Estimates, from a fitted model

Each compound, then its ML-estimated formation enthalpy [eV/atom]
Na3Se4 is -0.82
F10Na4Zn3 is -2.82
GdKSe4 (P4/nbm) is -1.31
Lu2O11Se4 is -1.85
Bi2F9K3 is -2.69
BiYb2 is -0.85
Fe3Mo4S16W is -0.68
O20Y11 is -3.61
Ag2PtO2 is -0.34
Be13Tm (Fm-3c) is -0.18
Ba2Bi (I4/mmm) is -0.93
I4O20Rb2Se3 (P-1) is -0.78
K3Ni is 0.14
Li4O4Si (P-1) is -2.69
C5Sc6 (C2/m) is -0.71
K3Ge2Sn3Br17 is -1.07
Cs2AgLuBr6 is -1.87
LiHCl2 is -1.39
Li12.315Si4Ni4.105 is -0.32
GaGe2Re is -0.14
RbSbF4 (Pnma) is -2.64
Gd2GeO5 is -3.21
AsCrNa3S5 is -0.95
Si6Zn is 0.00
Ni3Yb (R-3m) is -0.33
Be13Sr (Fm-3c) is -0.04
Zn0.12Cu0.88Co2S4 is -0.51
As3Tm5 is -1.33
Na8ZrSe6 (P63cm) is -1.34
Br3CaNa is -2.16
NiRhSe2 is -0.37
AuIS is 0.01